Estimates for ideal, clean interfaces

P6/mmm NbAu2(11-20) on R3m BaTiO3(11-20) by surrogate r²SCAN+rVV10 (remark: this method failed a lab check: work of separation) → separation work 1.4 J m-2
P-62m TaN(11-20) on Fddd SrN6(001) by surrogate r²SCAN+rVV10 (remark: this method failed a lab check: work of separation) → separation work 0.59 J m-2